Please note that all values here are machine-learned estimates of the indicated method's results, not actual calculations or measurements. Some random noise has been added.

The entry for an interstitial H atom in the interfacial region of Nb3Au2/SiGe(110) (remark: an idealized interface) records the surrogate DFT-r2SCAN dopant segregation energy as -1.4 eV.
Next is interstitial Sc at the interface between TaNi2Ga (relaxed from COD 1522471) and Si(110) (remark: an idealized interface), where surrogate DFT-r2SCAN puts the segregation energy (best interface site versus semiconductor bulk, negative values favour pile-up) at -2.5 eV.
Using surrogate DFT-r2SCAN, we find that the segregation energy per dopant atom for Al on the Ge sublattice at the interface of Ge(111) with an overlayer of ZrMo2 (remark: an idealized interface) is -0.9 eV.
The table lists the surrogate DFT-r2SCAN interface segregation energy (lowest-energy interface site minus semiconductor bulk site) for the Nb interstitial at an interface site in the PdTe/Si(111) stack (remark: an idealized interface) as about -1.70 eV.
Based on surrogate DFT-r2SCAN, the dopant segregation energy (best interface site relative to the semiconductor interior, negative if the interface is preferred) for substitutional N at the NiAs (NiAs type)/Ge(100) interface (remark: an idealized interface) is estimated at about -2.1 eV.
The interface segregation energy (referenced to the dopant inside the semiconductor, negative if the best interface site attracts it) obtained with surrogate DFT-r2SCAN for the NiGa (CsCl type)/SiGe(110) heterointerface hosting the Nb interstitial (remark: an idealized interface) is -2.09 eV.
With exchange and correlation described by surrogate DFT-r2SCAN, the bulk-to-interface transfer energy (dopant energy at the best interface site minus that in the semiconductor) for Sn at a site normally held by Si at the interface of Si(100) with an overlayer of a-Ga0.7La0.3O1.5 (remark: an idealized interface; a learned potential made the glass) is about -0.4 eV.
For one Pt atom in an interstitial position where Mo meets Si(100) (remark: an idealized interface), surrogate DFT-r2SCAN gives the best-site segregation energy as -2.1 eV.
Next is interstitial Li at the interface between Hf5Ge3 and Si(100) (remark: an idealized interface), where surrogate DFT-r2SCAN puts the interface segregation energy at about -0.53 eV.
The segregation energy (minimum dopant energy over interface sites minus its energy within the semiconductor) for interstitial Cr located at the Si(110)/CaGe (CrB type) boundary (remark: an idealized interface), according to surrogate DFT-r2SCAN, is -1.1 eV.
The surrogate DFT-r2SCAN number for the best-site segregation energy of a single Fe interstitial located at the Ge(100)/Ni2Si boundary (remark: an idealized interface) is -2.50 eV.
In the surrogate DFT-r2SCAN description of the Fe_i defect where Sb (arsenic type) meets Si(111) (remark: an idealized interface), the dopant segregation energy is -1.3 eV.
Modelling FeGe on Ge(100) with Ga occupying one Ge site at the interface (remark: an idealized interface) with surrogate DFT-r2SCAN, one finds that the minimum segregation energy (interface minus semiconductor interior, at the most favourable site) is -0.4 eV.
If you need the segregation energy (best interface site versus semiconductor bulk, negative values favour pile-up) for an interstitial Fe atom at the interface between Hf5Ge3 and Si(111) (remark: an idealized interface), surrogate DFT-r2SCAN gives -2.5 eV.
For substitutional Se on the Si site sitting between the CaGe2 film and the Si(111) surface (remark: an idealized interface), the surrogate DFT-r2SCAN segregation energy is about -1.6 eV.
Surrogate DFT-r2SCAN segregation energy per atom (most stable interface position minus a position inside the semiconductor) for the Mo_i defect at the Si(110) face beneath a layer of Sn (white tin) (remark: an idealized interface): about -1.9 eV.
If you need the segregation energy (final minus initial energy as the dopant leaves the semiconductor interior for the best interface site) for interstitial W at the plane of contact between Zr5Ge3 and Si(100) (remark: an idealized interface), surrogate DFT-r2SCAN gives -2.83 eV.
The table lists the surrogate DFT-r2SCAN interfacial segregation energy (energy at the preferred interface site, taking the semiconductor interior as zero) for a single Te atom replacing Ge sitting between the Er5Si3 (Mn5Si3 type) film and the Ge(111) surface (remark: an idealized interface) as -4.9 eV.
